* C10H15ClCuN2O2S (space group P-1): ML-r2SCAN+rVV10 hole effective mass 18.3 m_e
* RbZnAuCl2 (rubidium zinc gold chloride) (space group Cmme): ML-r2SCAN+rVV10 hole effective mass 0.52 m_e
* Mn2O8PSb (space group Pmm2): ML-r2SCAN+U hole effective mass 2.17 m_e
* BaY2SnSe6 (barium yttrium tin selenide) (space group P-1): ML-DFT-r2SCAN hole effective mass 0.93 m_e
* MgBi2O5 (magnesium bismuth oxide) (space group C2/c): ML-DFT-r2SCAN hole effective mass 2.41 m_e
* BBi25O40 (space group P23): ML-DFT-r2SCAN hole effective mass 7.5 m_e
* FrNiVF6 (francium nickel vanadium fluoride) (space group Imma): ML-r2SCAN+U hole effective mass 26.0 m_e
* B5BiCdO10 (space group P2_1/c): ML-DFT-r2SCAN hole effective mass 5.2 m_e
* Sc2AlBiN4 (scandium aluminum bismuth nitride) (space group Pmn2_1): an ML model of a calculation of effective masses (r2SCAN on HSE06's structure, without spin-orbit coupling) average effective mass of holes 0.90 m_e
* I6Na2Te (space group R-3): ML-r2SCAN+rVV10 hole effective mass 2.33 m_e
* C8H7BrO4 (space group P21/c): an ML model of a calculation of effective masses (r2SCAN on HSE06's structure, without spin-orbit coupling) average effective mass of holes 6.5 m_e
* Ca2TiO4 (space group Pbam): ML-DFT-r2SCAN hole effective mass 2.17 m_e
* TlTaSeO6 (space group P312): ML-DFT-r2SCAN hole effective mass 0.80 m_e
* Rb6Be8O11 (rubidium beryllium oxide) (space group P-1): ML-DFT-r2SCAN hole effective mass 11.2 m_e
* SrLu2Bi4Te10 (strontium lutetium bismuth telluride) (space group I4/m): ML-r2SCAN+rVV10 hole effective mass 0.54 m_e
* Sr4Se3S (space group P2/c): ML-DFT-r2SCAN hole effective mass 0.84 m_e